These calculated values have been blurred a little, so none is exact

{"formula": "Si-I", "case": "Sb–Zn complex (Sb_Si–Zn_Si)", "xc": "approximate HSE06", "E_b (Sb_Si^• + Zn_Si′ → (Sb_Si–Zn_Si)^×, energy released on pairing) [eV]": 1.09}
{"formula": "baddeleyite-type HfO2", "case": "Ca–Sn complex (Ca_Hf–Sn_Hf)", "xc": "approximate HSE06", "remark": "the host may rearrange around Ca_Hf–Sn_Hf(0); the host may rearrange around Ca_Hf(0)", "E_b (neutral defects, energy released on pairing) [eV]": 0.49}
{"formula": "h-BN", "sg": "P63/mmc", "case": "Si–vacancy complex (Si_B–V_N)", "xc": "approximate HSE06", "E_b (Si_B^• + V_N^• → (Si_B–V_N)^••, energy released on pairing) [eV]": 0.47}
{"formula": "α-Al2O3", "sg": "R-3c", "case": "Hf on Al's site next to Zn on Al's site", "xc": "approximate HSE06", "E_b (Fermi energy at the valence band edge, energy released on pairing) [eV]": 0.02}
{"formula": "zinc blende GaAs", "sg": "F-43m", "case": "Mg–Se complex (Mg_Ga–Se_As)", "xc": "approximate HSE06", "E_b (Fermi energy at the conduction band edge, energy released on pairing) [eV]": 0.05}
{"formula": "low quartz (SiO2)", "case": "Al–Ga complex (Al_Si–Ga_Si)", "xc": "approximate HSE06", "E_b (Al_Si^× + Ga_Si^× → (Al_Si–Ga_Si)^×, energy released on pairing) [eV]": 0.43}
{"formula": "beta-Ga2O3", "sg": "C2/m", "case": "Be on Ga's site next to F on O's site", "xc": "approximate HSE06", "E_b (Be_Ga^× + F_O^• → (Be_Ga–F_O)^•, energy released on pairing) [eV]": 0.24}
{"formula": "tungstenite (WS2)", "sg": "P63/mmc", "case": "Cl–H complex (Cl_S–H_i)", "xc": "approximate HSE06", "E_b (Cl_S^× + H_i^× → (Cl_S–H_i)^×, energy released on pairing) [eV]": 1.4}
{"formula": "wurtzite GaN", "case": "Ge–Ge complex (Ge_Ga–Ge_Ga)", "xc": "approximate HSE06", "E_b (neutral defects, energy released on pairing) [eV]": -0.53}
{"formula": "4H-SiC", "sg": "P63mc", "case": "Mg on Si's site next to a vacancy of Si", "xc": "approximate HSE06", "remark": "Mg_Si–v_Si(-1) can rearrange into a lower defect; the host may rearrange around Mg_Si–v_Si(-1); Mg_Si–v_Si can rearrange into a lower defect; v_Si can rearrange into a lower defect", "E_b (Mg_Si′ + V_Si^× → (Mg_Si–V_Si)′, energy released on pairing) [eV]": 0.23}
{"formula": "monoclinic ZrO2", "case": "Ge–N complex (Ge_Zr–N_O)", "xc": "approximate HSE06", "E_b (neutral defects, energy released on pairing) [eV]": -0.11}